Compound & Symmetry & Case & Method & Remark & Result \\
\hline
copper silver selenide CuAgSe$_4$ & P2$_1$/m & (10$\bar{1}$) face, from the bulk band edges & ML-HSE06 & - & E$_{vac}$ − E$_{VBM}$ 5.24 eV \\
lithium gallium copper oxide LiGa$_6$CuO$_{10}$ & P2$_1$ & - & ML-GW (G₀W₀@r2SCAN) & - & predicted band gap 1.71 eV \\
Cr(110)/Pb-terminated PbTiO$_3$(100) & - & - & ML-r2SCAN+rVV10 with HSE06 band edges & - & n-type Schottky barrier 0.63 eV \\
Fe-Ta-Al compound Fe$_2$TaAl & I4/mmm & - & ML-r²SCAN & - & static ε$_r$ 50.0 \\
MoSrS$_3$O & P$\bar{1}$ & - & ML-r²SCAN & - & static ε$_r$ 10.6 \\
GdFeO3-type SrRuO$_3$(100) on ReO3-type UO$_3$(110), lattice match 2 & - & - & ML-r2SCAN+rVV10 with HSE06 band edges & this method failed a lab check & n-type Schottky barrier 0.53 eV \\
Al(111) on BeO(11−20) (wurtzite structure) & - & - & ML-r2SCAN+rVV10 with HSE06 band edges & - & n-type Schottky barrier 4.39 eV \\
Ti$_2$CCl$_2$ contact to 1L-BiOBr & - & - & ML-r2SCAN+rVV10 with HSE06 band edges & this method failed a lab check & n-type Schottky barrier -0.09 eV \\
CsSbTe$_2$ & P2$_1$/c & - & ML-r²SCAN & - & predicted band gap 1.13 eV \\
Np-Rh-Ga compound NpRhGa$_5$ & P4/mmm & - & ML-r²SCAN & - & plasma frequency ω$_p$ 3.47 eV \\
gallium aluminum titanium oxide GaAlTiO$_5$ & Pnma & - & ML-r²SCAN & - & average electron effective mass 3.2 m_e \\
ordered Ba$_{0.5}$Sr$_{0.5}$GeO$_2$ & Pmc2$_1$ & T = 300 K & ML-r²SCAN & - & k$_L$ (no isotope scattering) 2.32 W m-1 K-1 \\